Task: estimate the ML-r2SCAN+rVV10 result for Fm-3m HfN(100) on I41/amd CaCrO4(110) (remark: this method failed a lab check).
Answer: work of separation 2.77 J/m²

Task: estimate the ML-r²SCAN result for a neutral Pt-site vacancy (V$_{\mathrm{Pt}}$) in monoclinic CoPtTe$_{4}$ (space group C2/m, #12) (Pt-rich conditions).
Answer: formation energy 2.24 eV

Task: estimate the ML-r²SCAN result for orthorhombic TlSb (space group Pbca, #61).
Answer: static dielectric constant 32.6

Q: What does ML-r²SCAN give for monoclinic ordered AgI$_{0.75}$Cl$_{0.25}$ (space group Cm, #8)?
A: The formation energy is -0.36 eV per atom.

Q: What does ML-r2SCAN+rVV10 with HSE06 band edges give for rhombohedral RbErO$_{2}$(0001) on cubic GaAs(100), fit 2 (remark: 4f levels left out)?
A: The valence offset (film less substrate) is 0.37 eV.

Q: What does ML-HSE06 give for orthorhombic MgSeO$_{4}$ (space group Pnc2, #30)?
A: The electronic permittivity is 3.08.

Task: estimate the ML-r²SCAN result for the (10-1) surface of CoPt3B2 (space group P21/m).
Answer: work function 5.14 eV

Task: estimate the ML-r2SCAN+rVV10 with HSE06 band edges result for cubic RbHgF$_{3}$(110) on rock-salt MgO(100).
Answer: valence offset (film less substrate) -0.69 eV

Task: estimate the ML-r²SCAN result for rhombohedral K$_{4}$CaP$_{14}$ (space group R-3m, #166).
Answer: mean lattice thermal conductivity with one isotope of each element at 300 K by the Boltzmann equation in r2SCAN 0.42 W/(m K)

Q: What does ML-r2SCAN with HSE06 band edges give for TaAl$_{3}$ in contact with AlSb(110) (remark: this method failed a lab check)?
A: The electron barrier is 0.85 eV.

Q: What does ML-LDA give for the (013) surface plane of triclinic DyMgZr₃Sn₄ (space group P1̄)?
A: The surface energy is 1.33 J/m².

Task: estimate the ML-r2SCAN+rVV10 result for monoclinic W$_{3}$Te$_{2}$Se$_{4}$ (space group C2/c, #15) (remark: without LO-TO splitting).
Answer: highest zone-center phonon 300 cm⁻¹

Q: What does ML-r²SCAN give for a (1 1 1) slab of tetragonal Ca$_{2}$TiFe$_{2}$ (space group P4/mbm, #127)?
A: The surface energy is 0.79 J/m².

Task: estimate the ML-r2SCAN+rVV10 result for triclinic CaTaPbF$_{9}$ (space group P-1, #2).
Answer: shear modulus 20.4 GPa

Q: What does ML-r²SCAN give for a neutral In vacancy in In2Pd6B (space group I-4m2) (In-rich)?
A: The formation energy is 2.33 eV.

Task: estimate the ML-r2SCAN+D3 result for a-Te$_{0.8}$Al$_{0.13}$Ge$_{0.07}$ (remark: a learned potential made the glass).
Answer: predicted gap without tail states 0.97 eV

Q: What does ML-r2SCANh give for cubic Sc$_{3}$Al$_{5}$O$_{12}$ (space group Ia-3d, #230) (remark: without LO-TO splitting)?
A: The highest zone-center phonon is 914 cm⁻¹.

Task: estimate the ML-r²SCAN result for an amorphous SiO$_{2}$/HfO$_{2}$ stack with an oxide layer whose cations are 75% lithium and 25% indium (remark: a learned potential made the glass; this method failed a lab check; the HfO2 is largely crystalline).
Answer: threshold shift -0.760 V

Q: What does ML-r²SCAN give for a (10-10) slab of hexagonal Ho$_{3}$Cu$_{3}$AlSi$_{2}$ (space group P-62m, #189)?
A: The surface energy is 1.55 J/m².

Task: estimate the ML-HSE06 result for triclinic AgCr(IO$_{3}$)$_{4}$ (space group P-1, #2).
Answer: predicted band gap 3.65 eV

Task: estimate the ML-r²SCAN result for amorphous silicon lanthanum oxynitride (La/(Si+La) = 0.06, N/(N+O) = 0.24) (remark: a learned potential made the glass).
Answer: formation energy -2.43 eV/atom

Q: What does ML-r²SCAN give for orthorhombic Tl$_{2}$Li$_{14}$Hf$_{3}$O$_{14}$ (space group Immm, #71)?
A: The shear modulus is 57 GPa.

Q: What does ML-HSE06 give for Cs2TlRuF6 (space group Fm-3m)?
A: The predicted band gap is 2.81 eV.

Q: What does ML-HSE06 with spin–orbit coupling give for the In$_{x}$Ga$_{1-x}$N (x = 0.25)/In$_{x}$Al$_{1-x}$N (x = 0.375) heterojunction, pseudomorphic on Al$_{0.1875}$Ga$_{0.8125}$N(10−10) (remark: this method failed a lab check)?
A: The hole barrier from the first layer into the second is 0.24 eV.